At the ML-r²SCAN with HSE06's shift level, amorphous Si85Ni15 oxynitride with 18% N (remark: a learned potential made the glass; this method failed a lab check) shows an estimated Tauc gap of 4.82 eV.
According to ML-r²SCAN with HSE06's shift, non-crystalline lead yttrium oxide (Pb₀.₈₉Y₀.₁₁O₁.₀₅₅) (remark: a learned potential made the glass; this method failed a lab check) has an estimated Tauc gap of 2.60 eV.
At the ML-r²SCAN with HSE06's shift level, non-crystalline SiMgWON (23.9 at.% Si, 13.2 at.% Mg, 4.1 at.% W, 29.4 at.% O and 29.4 at.% N) (remark: a learned potential made the glass; this method failed a lab check) shows an estimated Tauc gap of 4.13 eV.
According to ML-r²SCAN with HSE06's shift, amorphous Si45B29Na26 oxide (remark: a learned potential made the glass; this method failed a lab check) has an estimated Tauc gap of 6.57 eV.
At the ML-r²SCAN with HSE06's shift level, amorphous Ni43Si29Ca28 oxide (remark: a learned potential made the glass; this method failed a lab check) shows an estimated Tauc gap of 4.61 eV.
At the ML-r²SCAN with HSE06's shift level, amorphous Al73Hf27 oxynitride with 50% N (remark: a learned potential made the glass; this method failed a lab check) shows an estimated Tauc gap of 3.96 eV.
At the ML-r²SCAN with HSE06's shift level, non-crystalline Sb-Te-As-S (20 at.% Te, 17 at.% As and 15 at.% S, balance Sb) (remark: a learned potential made the glass; this method failed a lab check) shows an estimated Tauc gap of 0.45 eV.
According to ML-r²SCAN with HSE06's shift, non-crystalline niobium aluminum yttrium oxide (Al/(Nb+Al+Y) = 0.27, Y/(Nb+Al+Y) = 0.26) (remark: a learned potential made the glass; this method failed a lab check) has an estimated Tauc gap of 4.45 eV.
According to ML-r²SCAN with HSE06's shift, non-crystalline aluminum germanium zirconium oxide (Ge/(Al+Ge+Zr) = 0.21, Zr/(Al+Ge+Zr) = 0.08) (remark: a learned potential made the glass; this method failed a lab check) has an estimated Tauc gap of 5.13 eV.
According to ML-r²SCAN with HSE06's shift, amorphous Ta58Lu42 oxide (remark: a learned potential made the glass; this method failed a lab check) has an estimated Tauc gap of 4.87 eV.
At the ML-r²SCAN with HSE06's shift level, amorphous Sn48Ga28Si18Al6 oxide (remark: a learned potential made the glass; this method failed a lab check) shows an estimated Tauc gap of 2.97 eV.
According to ML-r²SCAN with HSE06's shift, non-crystalline As-Te (33 at.% Te, balance As) (remark: a learned potential made the glass; this method failed a lab check) has an estimated Tauc gap of 0.67 eV.
According to ML-r²SCAN with HSE06's shift, non-crystalline phosphorus silicon scandium oxide (Si/(P+Si+Sc) = 0.27, Sc/(P+Si+Sc) = 0.08) (remark: a learned potential made the glass; this method failed a lab check) has an estimated Tauc gap of 6.81 eV.
At the ML-r²SCAN with HSE06's shift level, non-crystalline silicon calcium zinc oxide (Ca/(Si+Ca+Zn) = 0.22, Zn/(Si+Ca+Zn) = 0.1) (remark: a learned potential made the glass; this method failed a lab check) shows an estimated Tauc gap of 5.85 eV.
At the ML-r²SCAN with HSE06's shift level, non-crystalline Te-S-As (37 at.% S and 21 at.% As, balance Te) (remark: a learned potential made the glass; this method failed a lab check) shows an estimated Tauc gap of 0.85 eV.
At the ML-r²SCAN with HSE06's shift level, amorphous Ti50W26Ta24 oxide (remark: a learned potential made the glass; this method failed a lab check) shows an estimated Tauc gap of 4.05 eV.
According to ML-r²SCAN with HSE06's shift, amorphous Sb29S31Se40 (remark: a learned potential made the glass; this method failed a lab check) has an estimated Tauc gap of 1.39 eV.
According to ML-r²SCAN with HSE06's shift, non-crystalline hafnium lanthanum aluminum oxide (La/(Hf+La+Al) = 0.34, Al/(Hf+La+Al) = 0.27) (remark: a learned potential made the glass; this method failed a lab check) has an estimated Tauc gap of 5.63 eV.
According to ML-r²SCAN with HSE06's shift, amorphous Ta44Ni29Zr27 oxide (remark: a learned potential made the glass; this method failed a lab check) has an estimated Tauc gap of 4.66 eV.
According to ML-r²SCAN with HSE06's shift, non-crystalline silicon tantalum hafnium oxide (Ta/(Si+Ta+Hf) = 0.23, Hf/(Si+Ta+Hf) = 0.2) (remark: a learned potential made the glass; this method failed a lab check) has an estimated Tauc gap of 5.30 eV.
According to ML-r²SCAN with HSE06's shift, non-crystalline hafnium aluminum germanium silicon oxide (Al/(Hf+Al+Ge+Si) = 0.28, Ge/(Hf+Al+Ge+Si) = 0.2, Si/(Hf+Al+Ge+Si) = 0.16) (remark: a learned potential made the glass; this method failed a lab check) has an estimated Tauc gap of 5.52 eV.
At the ML-r²SCAN with HSE06's shift level, amorphous Zr48Si35Ta17 oxide (remark: a learned potential made the glass; this method failed a lab check) shows an estimated Tauc gap of 5.18 eV.
At the ML-r²SCAN with HSE06's shift level, amorphous Bi56Ga44 oxide (remark: a learned potential made the glass; this method failed a lab check) shows an estimated Tauc gap of 3.40 eV.
At the ML-r²SCAN with HSE06's shift level, non-crystalline boron lanthanum germanium oxide (La/(B+La+Ge) = 0.28, Ge/(B+La+Ge) = 0.03) (remark: a learned potential made the glass; this method failed a lab check) shows an estimated Tauc gap of 6.49 eV.